Estimated by a model fitted to DFT

With ML-estimated HSE06, we obtain for Be on Si's site next to Zn on Ge's site in zinc-blende SiGe (space group F-43m) (an ordered alloy) a binding energy of the complex (energy released on pairing) for E_F = E_v + E_g/2 of -1.66 eV.